Rough figures, taken from calculations and perturbed at random.

Approximate r2SCAN meta-GGA | F as an interstitial at the interface of Ge on Si(110) (0.8×10¹⁴ per cm²) | segregation energy relative to bulk germanium | about 0.1 eV
For the B(Si)–v(N) center in β-Si3N4, we find the approximate HSE06 hybrid DFT binding energy (positive = bound) for neutral defects to be 4.8 eV.
The predicted valence-band edge of the film above that of the substrate for cubic hafnium oxide (111) with an orthorhombic BaPdS2(110) overlayer, using approximate r2SCAN+rVV10 with HSE06 band edges, is about 3.08 eV.
In the approximate HSE06 hybrid DFT description of the Cu–vacancy pair moving on the Mg sublattice in MgO (charge state -2, unpaired electrons: 1) (remark: The lowest form has the vacancy as far from the guest as the definition allows, so they may repel, and be kept together only by the definition), the energy barrier for three-dimensional migration is about 1.7 eV.
For rhombohedral Ba2PCl(10-14) with a PbFCl-type barium hydride bromide (001) overlayer, approximate r2SCAN+rVV10 with HSE06 band edges gives the valence-band edge of the film above that of the substrate as about -2.0 eV.
Within the approximate r2SCAN meta-GGA approximation, the solute-vacancy binding energy (positive when binding is favorable) for Co migration by the vacancy mechanism in Pt (Fm-3m, fcc, on Pt's site, paired with a vacancy of Pt) (remark: In r2SCAN the guest polarises the host, so that the supercell has 24 Bohr magnetons at the lowest form, and 20 at the saddle; The program warned of saddle_point at the lowest form or on the highest hop, so an electronic state may not be the lowest) takes the value about 0.1 eV.
Using approximate HSE06 hybrid DFT, we find that the binding energy (positive = bound) for neutral defects for the Al(C)–Mg(C) center in cubic diamond (C) is 4.8 eV.
The entry for bismuth telluride/antimony telluride bilayer records the approximate r2SCAN+rVV10 with HSE06 band edges conduction-band edge of the top layer above that of the bottom layer as -0.77 eV.
If approximate r2SCAN+rVV10 with HSE06 band edges is used for c-BN(100) with a trigonal tellurium(10-10) overlayer, the resulting conduction-band edge of the film above that of the substrate is -0.89 eV.
Approximate r2SCAN+rVV10 with HSE06 band edges | cubic carbon(110) with a fergusonite gadolinium niobate (010) overlayer (remark: 4f levels left out) | conduction-band edge of the film above that of the substrate | about -2.17 eV
The table lists the approximate HSE06 hybrid DFT (2+/+) charge transition level above the VBM for the Ge(Ga)–v(N) center in GaN as about 1.8 eV.
In this work, the valence-band edge of the first layer above that of the second layer for Al0.75Ga0.25As0.9375P0.0625/gallium arsenide grown on GaAs(001) at the approximate HSE06 with spin–orbit coupling level is -0.40 eV.
For the valence-band edge of the first layer above that of the second layer for GaAs/ZnS0.25Se0.75 on GaAs(110), the approximate HSE06 with spin–orbit coupling value is about 0.87 eV.
Within approximate r2SCAN meta-GGA, the segregation energy relative to bulk silicon for interfacial Cu_i in Si0.5Ge0.5/Si(110) (0.6×10¹⁴ per cm²) (remark: the alloy is an ordered stand-in) comes to about 0.0 eV.
The approximate r2SCAN meta-GGA number for the formation energy ΔEf per vacancy of the In–vacancy pair moving on the Rh sublattice in Rh is about 1.89 eV.
Note on the Mg(Si)–Cu(i) center in quartz (SiO2) (P3_221) (remark: Mg_Si–Cu_i(0) can rearrange into a lower defect; Mg_Si–Cu_i can rearrange into a lower defect): (0/-) charge transition level above the VBM with approximate HSE06 hybrid DFT is 3.7 eV.
For the conduction-band edge of the film above that of the substrate for P42/mnm GeO2(100) on Pnnm InS(010), the approximate r2SCAN+rVV10 with HSE06 band edges value is about 0.1 eV.
Within approximate r2SCAN meta-GGA, the upper-bound migration barrier for 3D percolation for Ni hopping between interstitial positions in monoclinic Ga2O3 (C2/m, β-phase, charge state +2, unpaired electrons: 2) comes to 1.4 eV.
